Surrogate-model predictions

formula  symmetry  case  theory  remark  result
Hf0.5Zr0.5O2 in hafnia's polar orthorhombic form, with Hf and Zr in alternate (001) planes  -  interstitial Co and one Si atom in place of a host Hf atom on neighbouring sites  ML-estimated HSE06  -  stabilization energy of the pair in Si_Hf(0) + Co_i(+3) → Si_Hf–Co_i(+3) 1.41 eV
rutile GeO2  P42/mnm  Zr_Ge substitution paired with a vacancy on the oxygen site  estimated HSE06  -  energy released by the reaction Zr_Ge(0) + v_O(0) → Zr_Ge–v_O(0) 0.04 eV
rhombohedral LaAlO3  R-3c  one Na atom in place of a host La atom in the first coordination shell of substitutional Be on the La site  surrogate HSE06  shallow levels aren't counted  E(-2/-3) − E_VBM 1.06 eV
wurtzite BeO  -  interstitial Li atom with an interstitial Fe atom as its nearest neighbour  estimated HSE06  -  binding energy (attraction positive) for Fe_i(+1) + Li_i(+1) → Fe_i–Li_i(+2) -0.66 eV
theta-Al2O3  -  B on Al's site next to interstitial N  ML-predicted HSE06  shallow levels aren't counted  ε(0/-1) referenced to the valence band edge 3.12 eV
cubic CaF2  -  complex of one Sn atom in place of a host Ca atom and O substituting for F at nearest-neighbour separation  estimated HSE06  -  binding energy at E_F = mid-gap 2.58 eV
monoclinic ZrO2  -  Y at a Zr site paired with an O interstitial  surrogate HSE06  shallow levels aren't counted  ε(+1/-1) above the valence band maximum 1.24 eV
c-In2O3  -  complex of F in place of one O atom and Sr at an In site  ML-predicted HSE06  -  pair binding energy (F_O(+1) + Sr_In(-1) → F_O–Sr_In(0)) 0.76 eV
3C-SiC  -  -1 state of the O_Si-V_Si pair  ML-estimated r2SCAN  -  long-range migration barrier 6.07 eV
α-quartz SiO2  P3221  single C interstitial and C occupying one Si site side by side  ML-predicted HSE06  shallow levels aren't counted  transition level above valence band (+2/+1) 2.42 eV
bulk 2H-WS2  -  one Nb atom in place of a host W atom and one Zr atom in place of a host W atom side by side  surrogate HSE06  shallow levels aren't counted  location of ε(-2/-3) above the valence band edge 1.08 eV
wurtzite AlN  -  Ta(i)(+1)  surrogate HSE06  -  migration barrier 1.79 eV
ZnO  P63mc  Nb hopping via vacancies, wurtzite, on Zn's site, paired with a vacancy of Zn, charge +1  ML-estimated HSE06  -  hopping barrier for long-range diffusion 1.99 eV
Si-I  -  Ti on Si's site next to interstitial Cu  ML-estimated HSE06  -  binding energy at E_F = the conduction band's bottom 0.29 eV
beta-Si3N4  P63/m  Re on Si's site next to Sb on Si's site  ML-estimated HSE06  -  binding energy (positive if they attract) (Re_Si(+2) + Sb_Si(+1) → Re_Si–Sb_Si(+3)) -1.09 eV
CuAu-I ordered InGaAs2  -  one Cl atom in an interstitial position immediately neighbouring the C interstitial, an ordered alloy  ML-HSE06  shallow levels aren't counted  transition level below conduction band (0/-1) 0.04 eV